Rough figures, taken from calculations and perturbed at random

1. m-hafnium oxide, N_O-V_O associate: approximate HSE06 Eb ((N_O–V_O)^{3+} formed from N_O^{+} + V_O^{2+}, > 0 is attractive) 0.33 eV
2. 4H-silicon carbide (#186), As_Si-B_C associate: approximate HSE06 (+/0) donor level above the valence band 0.15 eV
3. monoclinic zirconia, Sr_Zr-F_i associate: approximate HSE06 (remark: Sr_Zr–F_i can rearrange into a lower defect; F_i can rearrange into a lower defect) Eb (EF at the CBM, > 0 is attractive) 0.53 eV
4. wurtzite GaN (P63mc), Al on Ga's site next to a vacancy of Ga: approximate HSE06 Eb ((Al_Ga–V_Ga)^{+} formed from Al_Ga^{0} + V_Ga^{+}, > 0 is attractive) -0.07 eV
5. bixbyite indium oxide (#206), Zn_In-F_i associate: approximate HSE06 (remark: Zn_In–F_i can rearrange into a lower defect) (−/2−) double acceptor level above the valence band 1.97 eV
6. wurtzite aluminum nitride (#186), Zn_Al-H_i associate: approximate HSE06 (+/0) donor level above the valence band 0.21 eV
7. diamond-cubic germanium, C_Ge-V_Ge associate: approximate HSE06 (2−/3−) triple acceptor level above the valence band 0.23 eV
8. alpha-quartz SiO2 (P3221), Al on Si's site next to Zr on Si's site: approximate HSE06 Eb (EF at the CBM, > 0 is attractive) -0.23 eV